Surrogate-model predictions

Q: What does estimated HSE06 give for a vacancy of Al next to interstitial N in wurtzite AlN?
A: The binding energy for all-neutral constituents is 4.38 eV.

Task: estimate the surrogate r2SCAN result for substitutional Sr on the Ga sublattice diffusing with a Ga vacancy carrying total charge -4 in Ga2O3 (β-phase).
Answer: migration barrier 2.34 eV

Q: What does surrogate HSE06 give for an empty La lattice site as a nearest neighbour of an extra Ni atom between lattice sites in hexagonal La2O3?
A: The pair binding energy (v_La(-2) + Ni_i(+2) → v_La–Ni_i(0)) is 3.08 eV.

Task: estimate the estimated r2SCAN result for the +2 state of interstitial Ag in Sc2O3 (space group Ia-3) (bixbyite).
Answer: rate-limiting migration barrier 1.51 eV

Task: estimate the surrogate HSE06 result for Se on O's site next to interstitial Cu in α-quartz SiO2 (space group P3221) (remark: shallow levels aren't counted).
Answer: thermodynamic +2/+1 level above the valence band 1.22 eV

Q: What does ML-predicted r2SCAN give for the +1 state of Fe in interstitial configuration in Cu2O (cuprite)?
A: The diffusion barrier is 0.44 eV.

Q: What does estimated HSE06 give for Te substituting for N as a nearest neighbour of a single Te atom replacing O in orthorhombic Si2N2O?
A: The neutral binding energy is 0.57 eV.

Q: What does estimated HSE06 give for the Fe_i defect paired with substitutional C on the O site at nearest-neighbour distance in rhombohedral LaAlO3 (remark: shallow levels aren't counted)?
A: The +5/+4 level relative to the VBM is 1.89 eV.

Task: estimate the ML-HSE06 result for the B_Ga-Cr_i pair in zinc-blende GaAs (space group F-43m).
Answer: Fermi-level-dependent binding energy at the conduction band's bottom 0.22 eV

Q: What does surrogate HSE06 give for the N_As-Si_In pair in CuAu-I ordered InGaAs2 (space group P-4m2) (an ordered alloy)?
A: The binding energy at E_F = the conduction band's bottom is -0.1 eV.

Task: estimate the ML-estimated r2SCAN result for mobile interstitial In with charge +3 in zircon, ZrSiO4.
Answer: activation energy for migration 0.36 eV

Q: What does estimated HSE give for Se on O's site next to interstitial vanadium (V, which isn't a vacancy) in rutile SnO2 (space group P42/mnm)?
A: The association energy for Se_O^{×} + vanadium_i^{•} ⇌ (Se_O–vanadium_i)^{•} (energy released on pairing) is 0.36 eV.

Task: estimate the estimated HSE06 result for Cu on Zr's site next to Ge on Zr's site in monoclinic ZrO2 (remark: shallow levels aren't counted).
Answer: -3/-5 ionization level above the VBM 4.22 eV

Task: estimate the ML-predicted HSE06 result for the first-neighbour pair formed by the O_i defect and the O_As substitutional defect in zinc-blende BAs (remark: shallow levels aren't counted).
Answer: transition level above valence band (0/-1) 1.28 eV

Q: What does ML-estimated HSE06 give for the S_Sb-Sc_Ga complex in zinc-blende GaSb?
A: The binding energy (positive if they attract) (between neutral defects) is 0.44 eV.

Task: estimate the surrogate HSE06 result for substitutional Al on the Ga sublattice paired with As in place of one Ga atom in wurtzite GaN.
Answer: equilibrium binding energy at mid-gap -0.03 eV

Task: estimate the ML-HSE06 result for the O-on-S substitution with Cl occupying one S site as its nearest neighbour in 2H-MoS2.
Answer: binding energy (positive if they attract) (between neutral defects) 0.17 eV

Q: What does ML-HSE06 give for a nearest-neighbor pair of tantalum in place of one silicon atom and niobium on the silicon site in β-Si3N4 (remark: shallow levels aren't counted)?
A: The 0/-1 level relative to the VBM is 4.16 eV.

Q: What does ML-predicted HSE06 give for a Na_i interstitial paired with a Na atom at an interstitial site in diamond-cubic Ge?
A: The binding energy associated with Na_i(+1) + Na_i(+1) + 2 e⁻ → Na_i–Na_i(0) is -0.01 eV.

Task: estimate the surrogate HSE06 result for a complex of silicon in place of one carbon atom and a chlorine interstitial in 4H-SiC (remark: shallow levels aren't counted).
Answer: energy of the +3/+2 transition above the valence band top 0.35 eV

Task: estimate the surrogate HSE06 result for the B_Hf-H_i pair in monoclinic HfO2 (remark: shallow levels aren't counted).
Answer: energy of the +1/0 transition below the conduction band bottom 5.05 eV

Q: What does ML-estimated HSE06 give for C on O's site next to interstitial Fe in bixbyite In2O3 (remark: shallow levels aren't counted)?
A: The transition level below conduction band (+4/+2) is 0.63 eV.

Task: estimate the estimated HSE06 result for the Cd_Al-Ti_Al pair in α-Al2O3.
Answer: pair binding energy at total charge 0 0.67 eV

Task: estimate the surrogate HSE06 result for B occupying one Ge site as a nearest neighbour of substitutional Sn on the Ge site in rutile GeO2 (remark: shallow levels aren't counted).
Answer: transition level above valence band (0/-1) 0.64 eV

Task: estimate the ML-predicted HSE06 result for substitutional In on the Zr site immediately neighbouring Ba occupying one Zr site in HfZrO4 (space group Pc) (an ordered alloy) (remark: shallow levels aren't counted).
Answer: location of ε(-1/-3) above the valence band edge 1.84 eV

Task: estimate the ML-estimated HSE06 result for the nearest-neighbour pair of the P-on-S substitution and a single Al atom replacing Zn in zinc-blende ZnS (remark: shallow levels aren't counted).
Answer: distance of the +1/0 level below the conduction band 3.25 eV

Q: What does estimated HSE06 give for the H_i-K_i complex in alpha-SnO (space group P4/nmm)?
A: The Fermi-level-dependent binding energy at the valence band's top is -0.05 eV.

Q: What does ML-estimated r2SCAN give for mobile interstitial Se carrying total charge +2 in rock-salt MgO?
A: The long-range migration barrier is 1.35 eV.

Task: estimate the ML-predicted HSE06 result for the Be_Ge-K_i complex in SiGe, ordered as zinc blende (the real alloy is random).
Answer: binding energy with pair and constituents neutral 1.97 eV

Q: What does estimated HSE06 give for Ga on C's site next to interstitial H in cubic diamond (C) (remark: shallow levels aren't counted)?
A: The -1/-2 ionization level above the VBM is 4.94 eV.

Task: estimate the surrogate HSE06 result for an extra, interstitial Li atom paired with interstitial Li in ceria (CeO2) (space group Fm-3m).
Answer: energy released by the reaction Li_i(+1) + Li_i(+1) → Li_i–Li_i(+2) 0.11 eV

Q: What does estimated HSE06 give for Li substituting for In next to Se in place of one P atom in zinc-blende InP (space group F-43m)?
A: The binding energy of the pair in charge state -1 is 1.01 eV.